Estimates for ideal, clean interfaces

{"compound": "tetragonal Cu2CdGeSe4(001)/tetragonal Ba2CaWO6(110) interface", "method": "ML-estimated r2SCAN+rVV10", "work of interfacial separation [J m⁻²]": 0.93}
{"compound": "rhombohedral NaInSe2(10-14)/orthorhombic CsPbBr3(010) interface", "method": "ML-estimated r2SCAN+rVV10", "work of interfacial separation [J m⁻²]": 0.5}
{"compound": "tetragonal NbPd3(001)/cubic CdF2(110) interface", "method": "ML-estimated r2SCAN+rVV10", "remark": "this method failed a lab check: work of separation", "work of interfacial separation [J m⁻²]": 2.24}
{"compound": "cubic HfRu(110)/cubic SnTe(111) interface", "method": "ML-estimated r2SCAN+rVV10", "remark": "this method failed a lab check: work of separation", "work of interfacial separation [J m⁻²]": 1.98}